Estimates from a network trained on simulations for real and hypothetical materials:

TiIrCuSn (F4̄3m) | ML-DFT (r2SCAN) | r2SCAN-BTE orientationally averaged lattice thermal conductivity at room temperature in the isotopically pure limit: 2.08 W/m·K